Estimates, from a fitted model

Columns: ML-estimated elastic constant C11 [GPa]; ML-estimated enthalpy of formation [eV atom⁻¹]; ML-estimated Debye temperature [K]
CoBr 53 -0.48 168
CeTi0.04P12Ru3.96 280 -0.71 571
Co2.22Sc0.78SbO6 280 -1.98 524
Fe2Zn2LuC 210 -0.29 331
ordered Cs1.5K0.5CrO4 47 -2.12 218
Sr4Cl6S [P6_3mc] 62 -2.74 246
LaCl 100 -1.88 226
KCsCl2 38 -2.28 176
Ir3Ni [I4_1/a] 460 0.01 379
V0.84Cr0.16 250 -0.02 410
Mg3H11V 80 -0.16 605
In3Rb 41 -0.23 160
K2SCl6 23 -1.14 202
Zr2Y2O7 310 -3.84 582
Ni9In2Dy3Ce 170 -0.48 280
TlYbLaRbO5 160 -2.63 297